formula, theory, remark, static dielectric constant
amorphous Sn54Sb46 oxide, ML-r2SCAN, a learned potential made the glass, 14.6
amorphous Cu66Zr21B13 oxide, ML-r2SCAN, a learned potential made the glass, 14.7